In0.625Ga0.375As0.6875P0.3125/AlSb on InP(110)
functional: ML-HSE06+SOC
remark: this method failed a lab check
conduction-band offset (AlSb minus In0.625Ga0.375As0.6875P0.3125): 0.68 eV

Zn0.75Mg0.25S0.8125Te0.1875/Hg0.0625Mg0.9375S on In0.8125Al0.1875P(001)
functional: ML-HSE06+SOC
remark: this method failed a lab check
conduction-band offset (Hg0.0625Mg0.9375S minus Zn0.75Mg0.25S0.8125Te0.1875): 0.04 eV

In0.1875Ga0.8125As/GaAs on Si0.40625Ge0.59375(001)
functional: ML-HSE06+SOC
remark: this method failed a lab check
conduction-band offset (GaAs minus In0.1875Ga0.8125As): 0.20 eV

In0.75Al0.25As/In0.0625Al0.5625Ga0.375As0.4375Sb0.5625 on InP(001)
functional: ML-HSE06+SOC
remark: this method failed a lab check
conduction-band offset (In0.0625Al0.5625Ga0.375As0.4375Sb0.5625 minus In0.75Al0.25As): 0.86 eV

AlGaN (Al fraction 0.875)/InGaN (In fraction 0.0625) heterojunction, strained to AlN (0001)
functional: ML-HSE06+SOC
remark: this method failed a lab check
conduction-band offset (In0.0625Ga0.9375N minus Al0.875Ga0.125N): -1.39 eV

In0.5625Ga0.4375As0.0625Sb0.9375/In0.25Al0.75Sb on InAs(001)
functional: ML-HSE06+SOC
remark: this method failed a lab check
conduction-band offset (In0.25Al0.75Sb minus In0.5625Ga0.4375As0.0625Sb0.9375): 0.61 eV

Si0.15625Ge0.84375/Ge on In0.6875Ga0.3125P(001)
functional: ML-HSE06+SOC
remark: this method failed a lab check
conduction-band offset (Ge minus Si0.15625Ge0.84375): -0.03 eV

InGaP (In fraction 0.8125)/CdMgS (Cd fraction 0.75) heterojunction, strained to InP (001)
functional: ML-HSE06+SOC
remark: this method failed a lab check
conduction-band offset (Cd0.75Mg0.25S minus In0.8125Ga0.1875P): 0.02 eV

Al0.4375Ga0.5625As0.625P0.375/AlAs on Ge(110)
functional: ML-HSE06+SOC
remark: this method failed a lab check
conduction-band offset (AlAs minus Al0.4375Ga0.5625As0.625P0.375): -0.19 eV

CdMgS (Cd fraction 0.375)/AlAsSb (Sb fraction 0.6875) heterojunction, strained to GaAs (110)
functional: ML-HSE06+SOC
remark: this method failed a lab check
conduction-band offset (AlAs0.3125Sb0.6875 minus Cd0.375Mg0.625S): 0.00 eV

InAs/Al0.5Ga0.5As0.75Sb0.25 heterojunction, strained to InAs0.1875P0.8125 (001)
functional: ML-HSE06+SOC
remark: this method failed a lab check
conduction-band offset (Al0.5Ga0.5As0.75Sb0.25 minus InAs): 0.93 eV

GaAsSb (Sb fraction 0.75)/In0.3125Al0.25Ga0.4375As heterojunction, strained to InAs (110)
functional: ML-HSE06+SOC
remark: this method failed a lab check
conduction-band offset (In0.3125Al0.25Ga0.4375As minus GaAs0.25Sb0.75): -0.40 eV

In0.375Al0.4375Ga0.1875As/In0.75Al0.1875Ga0.0625As0.75Sb0.25 heterojunction, strained to GaSb (001)
functional: ML-HSE06+SOC
remark: this method failed a lab check
conduction-band offset (In0.75Al0.1875Ga0.0625As0.75Sb0.25 minus In0.375Al0.4375Ga0.1875As): -0.22 eV

AlAsP (P fraction 0.1875)/Ge heterojunction, strained to Si (001)
functional: ML-HSE06+SOC
remark: this method failed a lab check
conduction-band offset (Ge minus AlAs0.8125P0.1875): 0.34 eV

Mg0.125Zn0.875O/In0.375Al0.1875Ga0.4375N on GaN(0001)
functional: ML-HSE06+SOC
remark: this method failed a lab check
conduction-band offset (In0.375Al0.1875Ga0.4375N minus Mg0.125Zn0.875O): -0.55 eV

ZnCdSe (Zn fraction 0.4375)/CdSTe (Te fraction 0.375) heterojunction, strained to GaSb (001)
functional: ML-HSE06+SOC
remark: this method failed a lab check
conduction-band offset (CdS0.625Te0.375 minus Zn0.4375Cd0.5625Se): -0.02 eV

InGaAs (In fraction 0.125)/InGaAs (In fraction 0.75) heterojunction, strained to InP (001)
functional: ML-HSE06+SOC
remark: this method failed a lab check
conduction-band offset (In0.75Ga0.25As minus In0.125Ga0.875As): -0.24 eV

InAs/AlPSb (Sb fraction 0.6875) heterojunction, strained to InP (001)
functional: ML-HSE06+SOC
remark: this method failed a lab check
conduction-band offset (AlP0.3125Sb0.6875 minus InAs): 0.99 eV

GaAs0.375P0.625/Al0.1875Ga0.8125As0.5P0.5 on GaAs0.625P0.375(001)
functional: ML-HSE06+SOC
remark: this method failed a lab check
conduction-band offset (Al0.1875Ga0.8125As0.5P0.5 minus GaAs0.375P0.625): 0.00 eV

CdS0.5625Se0.4375/Si0.84375Ge0.15625 on GaAs(110)
functional: ML-HSE06+SOC
remark: this method failed a lab check
conduction-band offset (Si0.84375Ge0.15625 minus CdS0.5625Se0.4375): 0.30 eV

In0.375Ga0.625As0.3125P0.6875/Hg0.25Zn0.75S0.875Te0.125 heterojunction, strained to In0.25Al0.75As (001)
functional: ML-HSE06+SOC
remark: this method failed a lab check
conduction-band offset (Hg0.25Zn0.75S0.875Te0.125 minus In0.375Ga0.625As0.3125P0.6875): -0.23 eV

InGaAs (In fraction 0.4375)/GaAsP (P fraction 0.75) heterojunction, strained to GaAs (001)
functional: ML-HSE06+SOC
remark: this method failed a lab check
conduction-band offset (GaAs0.25P0.75 minus In0.4375Ga0.5625As): 0.48 eV

MgSe0.75Te0.25/In0.0625Ga0.9375As0.3125Sb0.6875 on In0.875Ga0.125As(001)
functional: ML-HSE06+SOC
remark: this method failed a lab check
conduction-band offset (In0.0625Ga0.9375As0.3125Sb0.6875 minus MgSe0.75Te0.25): -0.66 eV

AlGaAs (Al fraction 0.75)/In0.125Al0.1875Ga0.6875As0.8125P0.1875 heterojunction, strained to In0.375Al0.625As (001)
functional: ML-HSE06+SOC
remark: this method failed a lab check
conduction-band offset (In0.125Al0.1875Ga0.6875As0.8125P0.1875 minus Al0.75Ga0.25As): -0.24 eV

GeSn (Sn fraction 0.125)/Hg0.125Cd0.3125Mg0.5625S heterojunction, strained to Ge (001)
functional: ML-HSE06+SOC
remark: this method failed a lab check
conduction-band offset (Hg0.125Cd0.3125Mg0.5625S minus Ge0.875Sn0.125): -0.04 eV

In0.8125Ga0.1875As0.5P0.5/InAlSb (In fraction 0.5) heterojunction, strained to In0.9375Ga0.0625P (001)
functional: ML-HSE06+SOC
remark: this method failed a lab check
conduction-band offset (In0.5Al0.5Sb minus In0.8125Ga0.1875As0.5P0.5): 0.67 eV

In0.125Al0.5Ga0.375As/In0.4375Al0.3125Ga0.25P heterojunction, strained to InP (001)
functional: ML-HSE06+SOC
remark: this method failed a lab check
conduction-band offset (In0.4375Al0.3125Ga0.25P minus In0.125Al0.5Ga0.375As): 0.00 eV

InGaAs (In fraction 0.9375)/AlAs heterojunction, strained to In0.05Ga0.95As (001)
functional: ML-HSE06+SOC
remark: this method failed a lab check
conduction-band offset (AlAs minus In0.9375Ga0.0625As): 0.77 eV

In0.8125Al0.1875As0.875Sb0.125/Al0.9375Ga0.0625As0.0625Sb0.9375 heterojunction, strained to GaSb (001)
functional: ML-HSE06+SOC
remark: this method failed a lab check
conduction-band offset (Al0.9375Ga0.0625As0.0625Sb0.9375 minus In0.8125Al0.1875As0.875Sb0.125): 1.16 eV

In0.625Al0.3125Ga0.0625As/InGaAs (In fraction 0.5625) heterojunction, strained to AlAs0.25Sb0.75 (001)
functional: ML-HSE06+SOC
remark: this method failed a lab check
conduction-band offset (In0.5625Ga0.4375As minus In0.625Al0.3125Ga0.0625As): -0.30 eV

InGaAs (In fraction 0.125)/ZnMgSe (Zn fraction 0.75) heterojunction, strained to GaAs (001)
functional: ML-HSE06+SOC
remark: this method failed a lab check
conduction-band offset (Zn0.75Mg0.25Se minus In0.125Ga0.875As): 0.29 eV

In0.5Al0.5As/In0.75Al0.25P on GaSb(001)
functional: ML-HSE06+SOC
remark: this method failed a lab check
conduction-band offset (In0.75Al0.25P minus In0.5Al0.5As): 0.13 eV